Surrogate-model predictions

With estimated r²SCAN+rVV10, we obtain for cubic LuPd(110)/rhombohedral NaScO₂(10-14) (remark: this method failed a lab check: work of separation) an interface separation energy of 1.3 J m-2.